Surrogate-model predictions

compound	space group	case	functional	remark	result
monoclinic HfO2	-	C on Hf's site next to interstitial Ni	estimated HSE06	-	binding energy for E_F pinned at the host's own trapped hole's level 0.86 eV
SiC	F-43m	Fe migration by the interstitial mechanism, 3C, charge +3	estimated r2SCAN	-	migration barrier 3.01 eV
wurtzite AlN	P63mc	single Zn atom replacing Al and Zn at a site normally held by Al on neighbouring sites	ML-predicted HSE06	shallow levels aren't counted	transition level above valence band (0/-1) 0.81 eV
theta-Al2O3	-	Se on O's site next to a vacancy of Al	ML-estimated HSE06	-	binding energy of the neutral pair 5.21 eV
wurtzite GaN	P63mc	indium in place of one gallium atom paired with lanthanum at a gallium site	estimated HSE06	-	complex binding energy, In_Ga(0) + La_Ga(0) → In_Ga–La_Ga(0) -0.04 eV
rhombohedral perovskite LaAlO3	-	nearest-neighbour pair of Na at a site normally held by Al and Sc occupying one Al site	surrogate HSE06	-	binding energy with pair and constituents neutral 0.13 eV
cubic diamond (C)	-	complex of substitutional Zn on the C site and the C monovacancy at nearest-neighbour separation	ML-predicted HSE06	shallow levels aren't counted	transition level for -1/-2 relative to the VBM 2.97 eV
SiO2	P3221	H atom at an interstitial site, q = -1, α-quartz	surrogate HSE06	-	activation energy for migration 0.76 eV
diamond cubic Si	Fd-3m	nearest-neighbor pair of a Fe atom at an interstitial site and a Zn atom occupying a Si site	estimated HSE06	shallow levels aren't counted	CBM-referenced depth of ε(+1/0) 0.99 eV
Ga2O3	C2/m	Pd on interstitial sites in charge state +2, β-phase	surrogate r2SCAN	-	migration barrier 0.79 eV
CuAu-I ordered InGaAs2	-	nearest-neighbor pair of a vacant arsenic site and selenium in place of one arsenic atom, an ordered alloy	ML-predicted HSE06	shallow levels aren't counted	energy of the +2/0 transition below the conduction band bottom 0.04 eV
cubic CaF2	-	N on F's site next to interstitial H	surrogate HSE06	-	binding energy (positive if they attract) (between neutral defects) 5.24 eV
SiGe, ordered as zinc blende (the real alloy is random)	-	nearest-neighbor pair of a missing Si atom and S replacing a Si atom	surrogate HSE06	-	binding energy (Fermi level at the conduction band's bottom) 1.24 eV
zinc-blende GaAs	F-43m	Zn substituting for Ga beside La replacing a Ga atom	surrogate HSE06	shallow levels aren't counted	0/-1 charge-state transition energy above the VBM 0.1 eV
BeO	P63mc	In hopping via vacancies, wurtzite, on Be's site, paired with a vacancy of Be, charge -3	ML-r2SCAN	-	kinetic barrier to long-range diffusion 2.18 eV
ZrO2	P21/c	Mn migration by the interstitial mechanism, monoclinic, charge +4	ML-r2SCAN	-	hopping barrier for long-range diffusion 2.42 eV